1. Rb<sub>2</sub>VTe<sub>2</sub>S in P-1: ML-r²SCAN+rVV10 formation energy -1.1 eV/atom